Output of a DFT surrogate.

1. a-SiO2 with a largely disordered RuZr overlayer: ML-DFT-r2SCAN (remark: a learned potential made the glass; this method failed a lab check) EWF 3.58 eV
2. IrZn on amorphous ZrO2: ML-DFT-r2SCAN (remark: a learned potential made the glass; this method failed a lab check) EWF 4.08 eV
3. a-HfO2 with a cobalt monosilicide overlayer, with 4.5 O/nm² at the interface: ML-DFT-r2SCAN (remark: a learned potential made the glass; this method failed a lab check) EWF 4.50 eV
4. a-HfO2 with a crystalline HfVN2 overlayer: ML-DFT-r2SCAN (remark: a learned potential made the glass; this method failed a lab check) EWF 3.52 eV
5. InTa on amorphous HfO2: ML-DFT-r2SCAN (remark: a learned potential made the glass; this method failed a lab check) EWF 3.98 eV
6. a-HfO2 with a CuTi overlayer, with 2 O/nm² at the interface: ML-DFT-r2SCAN (remark: a learned potential made the glass; this method failed a lab check) EWF 3.74 eV
7. a-HfSiO4 with a Ta3Sr overlayer: ML-DFT-r2SCAN (remark: a learned potential made the glass; this method failed a lab check) EWF 3.65 eV
8. a-Al2O3 with a La3W overlayer, with 2 O/nm² at the interface: ML-DFT-r2SCAN (remark: a learned potential made the glass; this method failed a lab check) EWF 3.23 eV
9. a-ZrO2 with a largely disordered AlTl overlayer, with 4.5 O/nm² at the interface: ML-DFT-r2SCAN (remark: a learned potential made the glass; this method failed a lab check) EWF 3.69 eV
10. a-HfSiO4 with an AuSi overlayer: ML-DFT-r2SCAN (remark: a learned potential made the glass; this method failed a lab check) EWF 4.40 eV
11. NiZr on amorphous Al2O3 with 4.5 O/nm² between them: ML-DFT-r2SCAN (remark: a learned potential made the glass; this method failed a lab check) EWF 3.81 eV
12. a-HfO2 with a Pt3Lu overlayer: ML-DFT-r2SCAN (remark: a learned potential made the glass; this method failed a lab check) EWF 4.44 eV
13. largely disordered PtY on amorphous ZrO2: ML-DFT-r2SCAN (remark: a learned potential made the glass; this method failed a lab check) EWF 3.52 eV
14. a-ZrO2 with a Zn3Mg overlayer: ML-DFT-r2SCAN (remark: a learned potential made the glass; this method failed a lab check) EWF 3.61 eV
15. a-Al2O3 with a crystalline Os3Ru overlayer, with 2 O/nm² at the interface: ML-DFT-r2SCAN (remark: a learned potential made the glass; this method failed a lab check) EWF 5.12 eV
16. a-Al2O3 with a largely disordered MgTi overlayer, with 7 O/nm² at the interface: ML-DFT-r2SCAN (remark: a learned potential made the glass; this method failed a lab check) EWF 3.20 eV
17. a-HfSiO4 with a crystalline lead overlayer, with 4.5 O/nm² at the interface: ML-DFT-r2SCAN (remark: a learned potential made the glass; this method failed a lab check) EWF 4.88 eV
18. a-ZrO2 with a ZrNb overlayer: ML-DFT-r2SCAN (remark: a learned potential made the glass; this method failed a lab check) EWF 3.76 eV
19. a-HfO2 with a V3Ta overlayer: ML-DFT-r2SCAN (remark: a learned potential made the glass; this method failed a lab check) EWF 3.74 eV
20. crystalline Zr3MoN4 on amorphous ZrO2: ML-DFT-r2SCAN (remark: a learned potential made the glass; this method failed a lab check) EWF 3.51 eV
21. a-ZrO2 with an Ir3Ga overlayer: ML-DFT-r2SCAN (remark: a learned potential made the glass; this method failed a lab check) EWF 4.56 eV
22. a-HfO2 with a Ca3Hf overlayer, with 4.5 O/nm² at the interface: ML-DFT-r2SCAN (remark: a learned potential made the glass; this method failed a lab check) EWF 3.30 eV
23. a-Al2O3 with a largely disordered IrTi overlayer, with 2 O/nm² at the interface: ML-DFT-r2SCAN (remark: a learned potential made the glass; this method failed a lab check) EWF 4.29 eV
24. a-ZrO2 with an AlLa overlayer, with 4.5 O/nm² at the interface: ML-DFT-r2SCAN (remark: a learned potential made the glass; this method failed a lab check) EWF 3.50 eV
25. a-ZrO2 with a Cr3Al overlayer: ML-DFT-r2SCAN (remark: a learned potential made the glass; this method failed a lab check) EWF 3.94 eV
26. largely disordered LuTi on amorphous ZrO2: ML-DFT-r2SCAN (remark: a learned potential made the glass; this method failed a lab check) EWF 3.51 eV
27. AlFe on amorphous HfSiO4: ML-DFT-r2SCAN (remark: a learned potential made the glass; this method failed a lab check) EWF 3.93 eV
28. a-SiO2 with a CaPt overlayer: ML-DFT-r2SCAN (remark: a learned potential made the glass; this method failed a lab check) EWF 3.05 eV
29. a-SiO2 with a Ru3Sn overlayer: ML-DFT-r2SCAN (remark: a learned potential made the glass; this method failed a lab check) EWF 4.39 eV
30. W3Ir on amorphous HfO2: ML-DFT-r2SCAN (remark: a learned potential made the glass; this method failed a lab check) EWF 4.01 eV
31. a-SiO2 with a Cr3Al overlayer: ML-DFT-r2SCAN (remark: a learned potential made the glass; this method failed a lab check) EWF 4.01 eV
32. a-ZrO2 with an IrRh overlayer: ML-DFT-r2SCAN (remark: a learned potential made the glass; this method failed a lab check) EWF 4.81 eV